compound, method, remark, effective work function [eV]
MgZn gate on a-Al₂O₃, ML-r2SCAN, a learned potential made the glass; this method failed a lab check, 3.4